Formula  Symmetry  Functional  Result
LuOBr  Pnnm  ML-r²SCAN  electronic contribution to the dielectric constant from r2SCAN 3.75
C6H4ClCu2N5  P213  ML-HSE  high-frequency dielectric constant 3.16
ordered MgTe0.0625S0.9375  Pc  ML-HSE  high-frequency dielectric constant 3.86
Cs2SnSi3As6  C2/c  ML-HSE  high-frequency dielectric constant 8.00